Crystal & Space group & Functional & Predicted electronic band gap [eV] \\
\hline
tetragonal MgCdZn2S4 & No. 82 & ML-HSE & 3.2 \\
Sr2Y2O5 & P21/m & ML-HSE & 4.7 \\
tetragonal Ac3SiP4F & No. 140 & ML-DD-r2SCANH with spin-orbit coupling & 1.0 \\
Ba3Ca3Al2SbTe7 & P21 & ML-HSE & 1.1 \\
orthorhombic KMgCaLaTe4 & No. 74 & ML-HSE & 1.9 \\
trigonal CsMgRhCl6 & No. 149 & ML-HSE & 3.7 \\
triclinic Ca4HfZr3O12 & No. 2 & ML-HSE & 5.6 \\
Cu8O7 & Cm & ML-HSE & 1.4 \\
hexagonal ZnN & No. 194 & ML-HSE & 0.3 \\
K2Cu2US4 & C2/m & ML-HSE & 1.9 \\
monoclinic Li4RhF6 & No. 14 & ML-HSE & 3.0 \\
triclinic AgHgPb2S2I3 & No. 2 & ML-HSE & 2.6 \\
rhombohedral Li2CaHf2N4 & No. 166 & ML-HSE & 2.0 \\
monoclinic AgInTeSe & No. 9 & ML-HSE & 0.9 \\
orthorhombic CuAg2P & No. 65 & ML-HSE & 0.0 \\
cubic CsLaHgS3 & No. 218 & ML-HSE & 2.7 \\
Ba12Ca4NiAg3As2 & R-3m & ML-HSE & 0.0 \\
monoclinic Sc2Co3Ge8Se18S6 & No. 12 & ML-HSE & 0.1 \\
trigonal LaLu6Sc2C3N12 & No. 157 & ML-HSE & 0.0 \\
hexagonal W2Si3As3Se4 & No. 174 & ML-GW (G0W0 from HSE06) & 1.6 \\
rhombohedral Sc3Ge3PdRu2Pt3 & No. 160 & ML-HSE & 0.0 \\
triclinic C7H9FN2O2 & No. 2 & ML-HSE & 4.4 \\
trigonal Zn3SnTe2F6 & No. 164 & ML-HSE06+D3 & 3.0 \\
rhombohedral SiSnPH2S4 & No. 148 & ML-GW (G0W0 from r2SCAN) & 3.2 \\